Crystal & Space group & Method & Lead of parallel spins over the best other order [meV per magnetic atom] \\
\hline
hexagonal Ir$_3$CuPa$_2$ & P6/mmm & ML-r2SCAN & 1 \\